This document contains no calculations or measurements, only machine-learned estimates of what each named method would give. Some random noise has been added.

This section concerns the Bi-on-Si substitution at an interface site in the amorphous Zr0.6Tm0.4O1.54N0.17/silicon (001) stack (remark: an idealized interface; a learned potential made the glass), whose interfacial dopant segregation energy in surrogate DFT-r2SCAN is -0.9 eV.
Within surrogate DFT-r2SCAN, the interfacial dopant segregation energy for an interstitial Li atom at the SiGe (110) face beneath a layer of ruthenium (remark: an idealized interface) comes to about -1.0 eV.
The surrogate DFT-r2SCAN number for the interfacial dopant segregation energy of C occupying one Ge site in the interfacial region of amorphous La0.6Al0.4O1.5/germanium (001) (remark: an idealized interface; a learned potential made the glass) is about -1.1 eV.
The surrogate DFT-r2SCAN number for the interfacial segregation energy of As substituting for Si at an interface site in the Cr3Ga/silicon (111) stack (remark: an idealized interface) is -0.56 eV.
Question: For Ti2Pd on germanium (110) with a single Zn interstitial at the interface (remark: an idealized interface), what is the interface segregation energy in surrogate DFT-r2SCAN? Answer: -2.2 eV.
The surrogate DFT-r2SCAN prediction for the bulk-to-interface transfer energy (dopant energy at the best interface site minus that in the semiconductor) of Ni at an interstitial site in the interfacial region of copper diselenide (relaxed from COD 4105298)/germanium (111) (remark: an idealized interface) is -0.6 eV.
Note on an extra Na atom between lattice sites placed at the rhodium germanide-on-silicon (001) interface (remark: an idealized interface): segregation energy per dopant atom with surrogate DFT-r2SCAN is -1.8 eV.
In the surrogate DFT-r2SCAN description of the Ta_i defect where YCu2 (relaxed from COD 2310298) meets silicon (111) (remark: an idealized interface), the dopant segregation energy (positive if the dopant prefers the semiconductor interior to every interface site) is -1.52 eV.
As for HfOs (relaxed from COD 1523505) on silicon (110) with an interstitial Mn atom at the interface (remark: an idealized interface), the dopant segregation energy (positive if the dopant prefers the semiconductor interior to every interface site) with surrogate DFT-r2SCAN comes out at -2.8 eV.
Here the segregation energy (minimum dopant energy over interface sites minus its energy within the semiconductor) for Ga at a site normally held by Si at the junction of amorphous Ta0.7Ga0.3O2.2 and silicon (001) (remark: an idealized interface; a learned potential made the glass) is given by surrogate DFT-r2SCAN as 0.26 eV.
According to surrogate DFT-r2SCAN, the best-site segregation energy (interface minus semiconductor interior) for a single P atom replacing Ge at the germanium (110) face beneath a layer of niobium digermanide (remark: an idealized interface) equals -1.2 eV.
The surrogate DFT-r2SCAN number for the segregation energy (minimum dopant energy over interface sites minus its energy within the semiconductor) of an interstitial Pd atom at the interface of silicon (111) with an overlayer of diplatinum silicide (remark: an idealized interface) is -0.9 eV.
In the surrogate DFT-r2SCAN description of platinum (fcc) on SiGe (110) with substitutional Be at the interface (remark: an idealized interface), the solute segregation energy (energy with the dopant at its preferred interface site less that with it in the semiconductor) is about -0.77 eV.
Next is Ti5Ge3 on SiGe (110) with substitutional Al on the Si site at the interface (remark: an idealized interface), where surrogate DFT-r2SCAN puts the segregation energy (dopant energy at the best interface site minus that inside the semiconductor) at -0.89 eV.
